Neural-network predictions for known or invented materials:

BaVS3F (space group P2_1/c, no. 14), (102)-oriented surface, from the bulk band edges by ML-hybrid DFT (HSE06) => ionization potential 6.38 eV